Properties predicted by machine learning for materials that may not exist (not simulated directly)

When KYCdTe3 (Cmcm) is calculated with ML-r²SCAN+rVV10, the maximum phonon gap is 0 1/cm.
We ran ML-DFT (r2SCAN) on Sr2Ca5Au2O10 (P1) and found that its maximum phonon gap is 19 1/cm.
We ran ML-DFT (r2SCAN) on RbNiMoO4F (C2/c) and found that its maximum phonon gap is 305 1/cm.
We ran ML-r²SCAN+rVV10 on Al4GeTe8 (F-43m) and found that its maximum phonon gap is 52 1/cm.
When CsNaGaFeSn2O8 (Pnma) is calculated with ML-r²SCAN+U, the maximum phonon gap is 19 1/cm.
When Ca2PdF6 (Cmce) is calculated with ML-DFT (r2SCAN), the maximum phonon gap is 22 1/cm.
We ran ML-DFT (r2SCAN) on Ca4BiPO (I4mm) and found that its maximum phonon gap is 7 1/cm.
We ran ML-r²SCAN+rVV10 on Gd3FeGaS7 (P6_3) and found that its maximum phonon gap is 37 1/cm.
We ran ML-DFT (r2SCAN) on AlVO4 (Pnc2) and found that its maximum phonon gap is 0 1/cm.
When RbGd6Ge3I6Br4 (Cm) is calculated with ML-r²SCAN+rVV10, the maximum phonon gap is 12 1/cm.
When NdY7O12 (C2/c) is calculated with ML-DFT (r2SCAN), the maximum phonon gap is 24 1/cm.
We ran ML-DFT (r2SCAN) on HfTiRh (P2_1/m) and found that its maximum phonon gap is 0 1/cm.
We ran ML-DFT (r2SCAN) on FeC4 (C2/m) and found that its maximum phonon gap is 492 1/cm.
When LiTl2AgSe4 (I-4) is calculated with ML-r²SCAN+rVV10, the maximum phonon gap is 140 1/cm.
When SnSeS (Pmm2) is calculated with ML-r²SCAN+rVV10, the maximum phonon gap is 13 1/cm.
We ran ML-DFT (r2SCAN) on In10SnHg2As8S6 (R3m) and found that its maximum phonon gap is 24 1/cm.
When WCuGe2 (P4/nmm) is calculated with ML-DFT (r2SCAN), the maximum phonon gap is 0 1/cm.
We ran ML-r²SCAN+rVV10 on Na3Mn2US6 (C2/m) and found that its maximum phonon gap is 5 1/cm.
We ran ML-DFT (r2SCAN) on Ba2Ni2Cu (P-3m1) and found that its maximum phonon gap is 16 1/cm.
When SrFeV2O7 (C2) is calculated with ML-r²SCAN+U, the maximum phonon gap is 171 1/cm.
When LiBaSb (P63/mmc) is calculated with ML-DFT (r2SCAN), the maximum phonon gap is 150 1/cm.
We ran ML-r²SCAN+U on Ni16USi7O32 (P-43m) and found that its maximum phonon gap is 174 1/cm.
When Sc2TiO5 (Pnma) is calculated with ML-DFT (r2SCAN), the maximum phonon gap is 14 1/cm.
When HgZn2Se2S (Cmc2_1) is calculated with ML-r²SCAN+rVV10, the maximum phonon gap is 30 1/cm.